Surrogate-model predictions for possibly hypothetical materials (not simulated directly)

(Ta2O5)0.658(ZrO2)0.246(Al2O3)0.096 glass by ML-r2SCAN+rVV10 (remark: a learned potential made the glass) → E_form -3.12 eV atom⁻¹
Ba2Ir2Sn2Se [I4/mmm] by ML-r²SCAN → Drude plasma frequency 2.37 eV
La2Sn3Te6 [R-3m] by ML-GW (G0W0 from r2SCAN) → estimated bandgap 1.29 eV
monolayer h-BN on Nb(100) by ML-r2SCAN+rVV10 with HSE06 band edges (remark: this method failed a lab check) → n-type barrier height 1.64 eV
SrC4O4(001) [I4/mcm], from the bulk band edges by ML-HSE → ionisation energy 6.65 eV
LiCd2AlS4(102) [I-42m] by ML-r²SCAN → surface energy per unit area 0.57 J/m²
LiV10Ge6Mo4Se6S4 [Amm2] by ML-r²SCAN → G 43.4 GPa
CuPt2Si [P6222] by ML-r²SCAN → ρ(300 K) 26.5 μΩ-cm
cubic hafnium oxide (110) covered by rhombohedral gallium oxide (01-12) by ML-r2SCAN+rVV10 with HSE06 band edges → valence band offset (Ga2O3 relative to HfO2) -0.61 eV
AgMg2GaTe4(100) [Pmn21] by ML-RPBE → ΔE_CO* (RPBE) -0.28 eV
ScGa5Te5 [Pm] by ML-r2SCAN+rVV10 → Drude plasma frequency 1.33 eV
MgBa2Se2S [Cmc21], (100) surface by ML-r2SCAN+rVV10 → ionisation energy 4.77 eV